Estimates from a network trained on simulations for materials that may not exist (not first-principles results).

the single-layer SnO/Co (10-10) interface was studied in ML-r2SCAN+rVV10 with HSE06 band edges (remark: this method failed a lab check), where its barrier height Φ_Bn equals 1.8 eV.
amorphous Si0.81La0.19O1.18N0.48 was studied in ML-DFT (r2SCAN) (remark: a learned potential made the glass), where its predicted band gap including tail states equals 3.4 eV.
Within ML-DFT (PBEsol), a (10-11)-oriented surface of TaMnGaC (space group P-3m1, #164) is found to have a surface energy γ of 2.2 J/m^2.
Within ML-r2SCAN+rVV10, cubic InSb (110) covered by fcc Pt (110) (remark: this method failed a lab check) is found to have a work of separation of 2.9 J/m^2.